Surrogate-model predictions

β-gallium sesquioxide (C2/m, monoclinic), substitutional S on the O site next to substitutional Si on the O site; estimated HSE06 hybrid DFT; binding energy Eb for S_{O} (q = 0) + Si_{O} (q = 0) -> (S_{O}-Si_{O}) (q = 0) (positive if bound): 0.67 eV
α-quartz SiO2 (P3221), vacancy of Si next to interstitial K; estimated HSE06 hybrid DFT; binding energy Eb for neutral defects (positive if bound): 6.55 eV
α-aluminum(III) oxide (R-3c, rhombohedral), substitutional Li on the Al site next to interstitial C; surrogate HSE06 hybrid DFT; binding energy Eb for Li_{Al} (q = -2) + Cᵢ (q = 0) -> (Li_{Al}-Cᵢ) (q = -2) (positive if bound): 0.61 eV
beta-trisilicon tetranitride (P6₃/m, hexagonal), substitutional Hf on the Si site next to substitutional Sn on the Si site; ML-HSE06 hybrid DFT; binding energy Eb for Hf_{Si} (q = 0) + Sn_{Si} (q = 0) -> (Hf_{Si}-Sn_{Si}) (q = 0) (positive if bound): -0.1 eV
C-type yttrium sesquioxide, substitutional Zn on the Y site next to interstitial O; ML-HSE06 hybrid DFT; binding energy Eb for Zn_{Y} (q = 0) + Oᵢ (q = 0) -> (Zn_{Y}-Oᵢ) (q = 0) (positive if bound): 0.9 eV
monoclinic ZrO2 (P21/c), Sr on Zr's site next to interstitial N; ML-estimated HSE06 hybrid DFT; binding energy Eb for Sr_{Zr} (q = -2) + Nᵢ (q = -1) -> (Sr_{Zr}-Nᵢ) (q = -3) (positive if bound): 0.04 eV
bixbyite diindium trioxide, substitutional B on the In site next to substitutional Ga on the In site; ML-predicted HSE06 hybrid DFT; binding energy Eb for B_{In} (q = 0) + Ga_{In} (q = 0) -> (B_{In}-Ga_{In}) (q = 0) (positive if bound): 0.03 eV
zinc monoxide, substitutional Cl on the O site next to interstitial Be; ML-estimated HSE06 hybrid DFT; binding energy Eb for Cl_{O} (q = +1) + Beᵢ (q = +2) + 2 e⁻ -> (Cl_{O}-Beᵢ) (q = +1) (positive if bound): -0.64 eV
hexagonal La2O3 (P-3m1), interstitial Cu next to interstitial vanadium (V, which isn't a vacancy); ML-predicted HSE06 hybrid DFT; binding energy Eb for Cuᵢ (q = +1) + vanadiumᵢ (q = 0) -> (Cuᵢ-vanadiumᵢ) (q = +1) (positive if bound): 0.45 eV
2H-moly disulfide, substitutional B on the Mo site next to substitutional Mn on the Mo site; surrogate HSE06 hybrid DFT; binding energy Eb for B_{Mo} (q = -2) + Mn_{Mo} (q = 0) -> (B_{Mo}-Mn_{Mo}) (q = -2) (positive if bound): 0.58 eV
aluminium nitride, substitutional Na on the Al site next to interstitial H; estimated HSE06 hybrid DFT; binding energy Eb for EF = Ev + Eg/2 (positive if bound): 2.42 eV
sinoite (disilicon dinitride oxide), substitutional Hf on the Si site next to interstitial K; ML-HSE06 hybrid DFT; binding energy Eb for Hf_{Si} (q = 0) + Kᵢ (q = -1) -> (Hf_{Si}-Kᵢ) (q = -1) (positive if bound): 1.43 eV
m-hafnium(IV) oxide, missing Hf atom next to a missing Hf atom; ML-HSE06 hybrid DFT; binding energy Eb for v_{Hf} (q = -2) + v_{Hf} (q = -1) -> (v_{Hf}-v_{Hf}) (q = -3) (positive if bound): 1.54 eV
zinc-blende InP (F-43m), S on P's site next to interstitial Be; ML-estimated HSE06 hybrid DFT; binding energy Eb for p-type limit, EF = Ev (positive if bound): -0.9 eV
zinc-blende Si₀.₅Ge₀.₅, substitutional C on the Ge site next to interstitial N, ordered alloy phase; ML-HSE06 hybrid DFT; binding energy Eb for neutral defects (positive if bound): 0.92 eV
2H-WS2 (P63/mmc), In on W's site next to Y on W's site; surrogate HSE06 hybrid DFT; binding energy Eb for In_{W} (q = -1) + Y_{W} (q = -1) -> (In_{W}-Y_{W}) (q = -2) (positive if bound): -0.14 eV